- Ca2SiO4 (space group I4/mmm), Fe on Si's site, in the growth that favours it most: ML-r²SCAN with HSE06 band edges (remark: further charges may be stable) formation energy with Fermi level in mid gap -1.02 eV
- GaAl3N4 (space group Pm), Zn on Al's site: an ML model of the study of a defect (r²SCAN, against HSE06's band edges) (remark: further charges may be stable) defect's formation energy in mid-gap, under the growth that favours it 1.27 eV
- WLaSr₃N₅ (space group R3̄), Pm(La) center: an ML model of the study of a defect (r²SCAN, against HSE06's band edges) (remark: further charges may be stable) defect's formation energy in mid-gap, under the growth that favours it -0.11 eV
- Cd₄Te₃Se (space group R3m), Hᵢ center, in the growth environment that most promotes this defect: ML-r²SCAN+rVV10 with HSE06 band edges (remark: further charges may be stable) formation energy with Fermi level in mid gap 1.64 eV
- SnBe₂SiAs₄ (space group I4̄), O(As) center: an ML model of the study of a defect (r²SCAN, against HSE06's band edges) (remark: further charges may be stable) defect's formation energy in mid-gap, under the growth that favours it 3.30 eV
- Cd₄Se₃S (space group P6₃mc), Se(S) center, in the growth environment that most promotes this defect: ML-r²SCAN+rVV10 with HSE06 band edges (remark: further charges may be stable) formation energy with Fermi level in mid gap -0.08 eV
- SrMgSe₂ (space group C2/c), V(Se) center, in the growth environment that most promotes this defect: ML-r²SCAN+rVV10 with HSE06 band edges (remark: further charges may be stable) formation energy with Fermi level in mid gap 0.54 eV
- SnBeAg₂S₄ (space group I4̄), Ag(Sn) center, in the growth environment that most promotes this defect: ML-r²SCAN with HSE06 band edges (remark: further charges may be stable) formation energy with Fermi level in mid gap 1.84 eV